| crystal | space group | method | vibrational Helmholtz free energy at 100 K [meV per atom] |
|---|---|---|---|
| Au3CuY2 | P4mm | ML-r²SCAN | 11 |
| Pb2SO3F2 | Pbcn | ML-r²SCAN | 55 |